Throughout this document, values are a machine-learned model's estimates of what the named functional would produce, not calculations or measurements. Some random noise has been added.

For the binding energy (positive if they attract) (between neutral defects) of a pair made of Hf in an interstitial position and Ni in an interstitial position in anatase (titanium dioxide), ML-predicted HSE06 hybrid DFT yields -0.40 eV.
Question: For antimony occupying one S site and one carbon atom in place of a host Mo atom on neighbouring sites in ML MoS2, what is the pair binding energy (energy of the isolated neutral defects minus that of the neutral pair) in ML-predicted HSE06 hybrid DFT? Answer: 1.90 eV.
For Cl incorporated on the O sublattice paired with Y incorporated on the Ti sublattice (Cl_O–Y_Ti) in anatase titanium(IV) oxide (I4_1/amd), the pairing energy (neutral pair from neutral constituents, energy released on pairing) at the ML-predicted HSE06 hybrid DFT level of theory is 3.8 eV.
Method: ML-predicted HSE06 hybrid DFT; property: binding energy of the complex (neutral defects, > 0 is attractive); structure: a complex of Be incorporated on the Sn sublattice and H incorporated on the O sublattice in α-SnO (P4/nmm); value: 0.9 eV.
Modelling the beryllium-copper pair (Be_Hf–Cu_i) in monoclinic hafnium oxide (P2_1/c) with ML-predicted HSE06 hybrid DFT, one finds that the binding energy (positive if they attract) (between neutral defects) is about 5.1 eV.
The ML-predicted HSE06 hybrid DFT value of the binding energy (positive if they attract) (between neutral defects) for the vacancy-antimony pair (V_As–Sb_Ga) in CuAu-type InGaAs2 (long-range-ordered alloy) is 1.87 eV.
The table lists the ML-predicted HSE06 hybrid DFT complex binding energy (neutral defects, energy cost of separating the pair) for a bromine–sodium defect pair (Br_O–Na_Hf) in o-hafnium oxide (Pca21) as 6.8 eV.
Using ML-predicted HSE06 hybrid DFT, we find that the E_bind for neutral pair from neutral constituents (positive = bound) for the Se–F complex (Se_S–F_i) in cubic zinc sulfide is 1.04 eV.
Modelling the Cl-Zn pair (Cl_i–Zn_i) in 2H-tungsten(IV) selenide with ML-predicted HSE06 hybrid DFT, one finds that the binding energy (positive if they attract) (between neutral defects) is 1.0 eV.
The ML-predicted HSE06 hybrid DFT result for the pairing energy (positive = bound) for neutral pair from neutral constituents of a defect pair of Pd at an interstitial site and Ca-site Au in CaF₂ (Fm3̄m) is 7.0 eV.
The ML-predicted HSE06 hybrid DFT number for the binding energy Eb for neutral defects (positive means attraction) of Te on O's site next to interstitial Pt in wurtzite ZnO (P63mc) is about 0.5 eV.
With exchange and correlation described by ML-predicted HSE06 hybrid DFT, the binding energy for neutral pair from neutral constituents (positive = bound) for a complex of an interstitial S atom and a Cl atom occupying a C lattice site in 3C-SiC is 2.4 eV.
Note on a S interstitial paired with a C atom occupying a B lattice site (S(i)–C(B)) in hexagonal BN: binding energy E_b (neutral defects, positive = bound) with ML-predicted HSE06 hybrid DFT is 3.32 eV.
Evaluating the pair binding energy for neutral pair from neutral constituents (positive if bound) for the F-Ru pair (F_O–Ru_Al) in theta-Al₂O₃ with ML-predicted HSE06 hybrid DFT gives 1.0 eV.
For N on Se's site next to interstitial Li in 2H-WSe2 (P63/mmc), the binding energy of the complex (neutral defects, positive = bound) expected from ML-predicted HSE06 hybrid DFT is about 2.3 eV.
For reference, the ML-predicted HSE06 hybrid DFT binding energy (neutral defects, positive means attraction) for a defect pair of bismuth replacing oxygen and interstitial nitrogen (Bi_O–N_i) in anatase (TiO2) is 0.5 eV.
For a system consisting of substitutional sodium next to substitutional fluorine (Na_C–F_C) in diamond (C), the ML-predicted HSE06 hybrid DFT association energy (neutral pair from neutral constituents, positive = bound) is 6.53 eV.
